Machine-learning estimates for real and hypothetical materials (not simulated directly):

Ti2Si2Ge2PtRh [I4/mmm] | ML-r2SCAN meta-GGA | daylight transmittance of a 10 nm film: 20.0 %
Ta4PdCrC2 [P-6m2] | ML-r2SCAN meta-GGA | daylight transmittance of a 10 nm film: 21.8 %
Ru4Pd4Fe [I4/mmm] | ML-r2SCAN meta-GGA | daylight transmittance of a 10 nm film: 11.3 %
In4Al2Ta10N [P-31m] | ML-r2SCAN meta-GGA | daylight transmittance of a 10 nm film: 20.6 %
SnCuBa [P-6m2] | ML-r2SCAN+rVV10 | daylight transmittance of a 10 nm film: 50.1 %
AuRuMgSi [F-43m] | ML-r2SCAN meta-GGA | daylight transmittance of a 10 nm film: 35.8 %
Sc2Th2C3 [C2/m] | ML-r2SCAN meta-GGA | daylight transmittance of a 10 nm film: 32.8 %
Sn4Sc4Sr3 [Immm] | ML-r2SCAN meta-GGA | daylight transmittance of a 10 nm film: 28.1 %